# Machine-learning estimates for real and hypothetical materials (not simulated directly)

At the ML-r²SCAN level, monoclinic ThAs₈O₁₈ in C2/c shows a band gap pressure coefficient of 41 meV/GPa.
According to ML-r²SCAN, CuPbO3 in C2221 has a band gap pressure coefficient of 6 meV/GPa.